ML estimates for materials that may not exist:

Within ML-r2SCAN meta-GGA, I in Ir at 650 K is found to have a ΔG_seg (bulk → GB) of -1.79 eV. Within ML-r2SCAN meta-GGA, the Cu(In) alloy at 450 K is found to have a ΔG_seg (bulk → GB) of -0.57 eV. the Pt impurity in HCP Co at T = 550 K was studied in ML-r2SCAN meta-GGA, where its ΔG_seg (bulk → GB) equals -0.25 eV. Se in Cu at 500 K was studied in ML-r2SCAN meta-GGA, where its ΔG_seg (bulk → GB) equals -0.83 eV.